# Predictions of a model fitted to DFT for possibly hypothetical materials (not calculations)

Calculations on non-crystalline tin-indium-silicon (29 at.% Sn, 22 at.% In and 49 at.% Si) with ML-r2SCAN+rVV10 (remark: a learned potential made the glass) yield a Young modulus of 65 GPa. Calculations on Hf3Si2 on SiGe(001) with ML-r2SCAN meta-GGA yield a specific interface energy γ<sub>i</sub> of 1.0 J m⁻². Calculations on InLaRu<sub>2</sub> (Fm-3m, #225) with ML-DFT (PBEsol) yield a bulk modulus K of 130 GPa. Calculations on the (130) surface of Sc4PbTe2 (Cmcm) with ML-r2SCAN meta-GGA yield a work function Φ of 3.5 eV. Calculations on strontium bismuth tantalate (100) [Cmc2<sub>1</sub>] grown on tin telluride (100) [Fm-3m] with ML-r2SCAN+rVV10 with HSE06 band edges yield a valence band lineup (film measured from the substrate) of -3.7 eV. Calculations on Mg8Ga8O21 (P-62m) with ML-r2SCAN+U yield a hole mass of 6 mₑ. With ML-r2SCAN with hybrid band edges, we obtain for the interface between Sn<sub>0.9</sub>Dy<sub>0.1</sub>O<sub>1.95</sub> and 4H-SiC (remark: a learned potential made the glass; this method failed a lab check; 4f levels left out) a conduction-band offset ΔE<sub>c</sub> (insulator relative to the semiconductor) of -1.8 eV. With ML-r2SCAN meta-GGA, we obtain for TiVMn<sub>2</sub> (P4/mmm, #123) an E<sub>form</sub> of -0.2 eV per atom. With ML-r2SCAN+rVV10, we obtain for C<sub>4</sub>H<sub>8</sub>P<sub>16</sub>O<sub>2</sub> (P-1, #2) an average electron effective mass of 1.5 mₑ. Calculations on K<sub>2</sub>CoSiO<sub>4</sub> (Pna2<sub>1</sub>, #33) with ML-HSE06 hybrid DFT yield an estimated electronic band gap of 4.2 eV. Calculations on non-crystalline titanium-selenium (9 at.% Ti and 91 at.% Se) with ML-r2SCAN with HSE06's shift (remark: a learned potential made the glass; this method failed a lab check) yield an estimated Tauc-plot optical bandgap of 1.4 eV. Calculations on amorphous Ge38La16Se37S9 with ML-r2SCAN+rVV10 (remark: a learned potential made the glass) yield an energy of formation of -0.6 eV per atom. Calculations on FeCrSbO6 (P42nm) (at 300 K) with ML-r2SCAN+U yield a κ<sub>L</sub> (isotopically pure) of 17 W/(m K). Calculations on a VLu electrode on alumina with ML-r2SCAN meta-GGA (remark: a learned potential made the glass) yield an unrelaxed W<sub>sep</sub> of 3.6 J m⁻². Calculations on Sn on Sb's site in Sb2O2S (R3m) with ML-r2SCAN+rVV10 with HSE06 band edges (remark: further charges may be stable) yield an acceptor ionization energy (0/1−) of 0.5 eV. With ML-r2SCAN meta-GGA, we obtain for ruthenium containing dissolved barium at 550 kelvin a ΔG<sub>seg</sub> at grain boundaries of -1.9 eV. Calculations on Al<sub>2</sub>HfO<sub>5</sub> (Cmcm, #63) with ML-r2SCAN meta-GGA yield a static ε<sub>r</sub> of 14. With an ML model of the study of a defect (r2SCAN+rVV10, against HSE06's band edges), we obtain for interstitial H in Al2BiP (I-42d) (remark: further charges may be stable) a defect formation energy for a midgap Fermi level, minimized over the allowed atomic chemical potentials of 1.5 eV. With ML-HSE06 hybrid DFT, we obtain for amorphous Si39S61 (remark: a learned potential made the glass) an estimated band gap (tail states excluded) of 3.5 eV. Calculations on GeC<sub>4</sub>Al<sub>3</sub> (P4/mmm, #123) with ML-r2SCAN meta-GGA yield a bulk modulus K of 192 GPa. With ML-r2SCAN+rVV10, we obtain for Sb(0001) on Zr-ended SrZrO3(101) (orthorhombic perovskite structure) (remark: this method failed a lab check) an ideal work of separation of 0.4 J m⁻². Calculations on the (101) surface of RhPd2Be3 (I4mm) with ML-BEEF-vdW, on RPBE's structures yield an adsorption energy ΔE<sub>ads</sub> of CO calculated with the BEEF-vdW functional of -1.6 eV. Calculations on the Sr<sub>2</sub>Nb<sub>5</sub>O<sub>9</sub>(001) [P4/mmm]/copper niobium sulfide (100) [P-43m] interface with ML-r2SCAN+rVV10 with HSE06 band edges (remark: this method failed a lab check) yield an electron barrier height of 0.4 eV. Calculations on Sr<sub>2</sub>HgP<sub>2</sub> (Cmc2<sub>1</sub>, #36) (absolute temperature 300 K) with ML-r2SCAN+rVV10 yield a κ<sub>L</sub> (isotopically pure) of 1.4 W/(m K). Calculations on a film of PdCoO<sub>2</sub>(0001) [R-3m] on tantalum(V) nitride (023) [Cmcm] with ML-r2SCAN+rVV10 (remark: this method failed a lab check) yield an ideal work of separation of 3.2 J m⁻². Calculations on AgZn<sub>2</sub>InS<sub>4</sub> (I-42m, #121) with ML-r2SCAN meta-GGA yield a high-frequency relative permittivity of 6.0. Calculations on Ba<sub>3</sub>SrAg<sub>2</sub>As<sub>2</sub> (C2/c, #15) with ML-HSE06 hybrid DFT yield an estimated electronic band gap of 0.6 eV. Calculations on non-crystalline gallium-silicon-antimony-sulfur (31 at.% Ga, 8 at.% Si, 11 at.% Sb and 50 at.% S) with an ML model of a learned potential yield a ρ<sub>mass</sub> of 3.5 g/cm³. Calculations on non-crystalline Zn<sub>29.4</sub>Sc<sub>16.5</sub>O<sub>54.1</sub> with ML-r2SCAN meta-GGA (remark: a learned potential made the glass) yield a low-frequency dielectric constant of 16. With ML-r2SCAN meta-GGA, we obtain for VCrCoPt (Pmmm, #47) an estimated electronic band gap of 0.0 eV. Calculations on non-crystalline Al<sub>32.4</sub>Si<sub>8.1</sub>O<sub>48.8</sub>N<sub>10.7</sub> with an ML model of a learned potential yield a ρ<sub>mass</sub> of 2.9 g/cm³. Calculations on a CrNb electrode on silica with ML-r2SCAN meta-GGA (remark: a learned potential made the glass) yield an unrelaxed W<sub>sep</sub> of 2.1 J m⁻².